Predictions of a model fitted to DFT for known or invented materials (not first-principles results):

NbRuS4 (P-43m) was studied in ML-r²SCAN+rVV10, where its interband imaginary permittivity ε″ at 3 eV equals 9.6.